According to ML-r²SCAN, cubic Li2CrYFe2H12 (space group #216) (temperature: 300) has a κ_L (avg., isotopically pure, 300 K, r2SCAN-BTE) of 5.2 W/mK.
According to ML-r²SCAN, cubic KBaScWO6 (space group #216) (temperature: 300) has a κ_L (avg., isotopically pure, 300 K, r2SCAN-BTE) of 6.1 W/mK.
According to ML-r²SCAN, trigonal InGa2F9 (indium gallium fluoride) (space group #150) (300 K) has a lattice thermal conductivity κ_l in the absence of isotopic disorder of 3.8 W/mK.
According to ML-r²SCAN, hexagonal ZnSiTeO6 (space group #188) has a κ_L (avg., isotopically pure, 300 K, r2SCAN-BTE) of 9.4 W/mK.
At the ML-r²SCAN level, cubic Al4GeS4 (space group #205) (temperature: 300) shows a κ_L (avg., isotopically pure, 300 K, r2SCAN-BTE) of 12.8 W/mK.
According to ML-r²SCAN, monoclinic KRbTeOF4 (space group #8) (300 K) has a lattice thermal conductivity κ_l in the absence of isotopic disorder of 0.66 W/mK.
At the ML-r²SCAN level, tetragonal Li5YS4 (lithium yttrium sulfide) (space group #127) (300 K) shows a lattice thermal conductivity κ_l in the absence of isotopic disorder of 3.8 W/mK.
At the ML-r2SCAN+rVV10 level, orthorhombic Cs3NaSn4 intermetallic (space group #63) (300 K) shows a lattice thermal conductivity κ_l in the absence of isotopic disorder of 0.35 W/mK.